Output of a DFT surrogate for possibly hypothetical materials (not first-principles results).

We ran ML-r2SCAN, quasi-harmonic to first order on Lu₄N₂S₃ (space group C2/m) and found that its αV/3 at room temperature (r2SCAN) is 8 10⁻⁶/K.